Estimates for ideal, clean interfaces

Cmcm Nb2B3(010) on Pm-3n Mo3Si(110) / ML-estimated r²SCAN+rVV10 / work of separation: 4.73 J/m²